Task: estimate the ML-r²SCAN result for RbTlRuF$_{6}$ (P2/c, #13).
Answer: energy separation to the next conduction band of the same spin 0.0 eV

Task: estimate the ML-r²SCAN result for Al$_{2}$Ge$_{2}$O$_{7}$ (P-4, #81).
Answer: longitudinal g$_{max}$ 42 mV m/N